Predictions of a model fitted to DFT for real and hypothetical materials (not first-principles results).

At the ML-r2SCAN meta-GGA level, CaIrNbPd2Sb3 (P3m1) shows an ω_p,min of 1.38 eV.
According to ML-r2SCAN meta-GGA, In2LaPt4Si (Fmmm) has an ω_p,min of 3.06 eV.
According to ML-r2SCAN meta-GGA, Al4AsBa3Ga2Ge4 (Imm2) has an ω_p,min of 1.20 eV.
According to ML-r2SCAN meta-GGA, C2FeTi4 (Cmcm) has an ω_p,min of 1.66 eV.
According to ML-r2SCAN meta-GGA, Ga2La4Mg (Cmmm) has an ω_p,min of 2.16 eV.
At the ML-r2SCAN meta-GGA level, La2PdRh4Zn3 (P-4m2) shows an ω_p,min of 2.24 eV.
At the ML-r2SCAN+rVV10 level, As2EuMgRa (I4mm) shows an ω_p,min of 0.33 eV.
According to ML-r2SCAN+rVV10, CaLa5Sb7Zn3 (C2/m) has an ω_p,min of 1.11 eV.
According to ML-r2SCAN meta-GGA, BCuLaRh2 (P4/mmm) has an ω_p,min of 3.61 eV.
At the ML-r2SCAN meta-GGA level, URu2As2 (R-3) shows an ω_p,min of 1.50 eV.
At the ML-r2SCAN meta-GGA level, AlB7La3 (P312) shows an ω_p,min of 2.17 eV.
According to ML-r2SCAN meta-GGA, ordered Hf0.5Ti0.5InRu2 (P4/mmm) has an ω_p,min of 4.21 eV.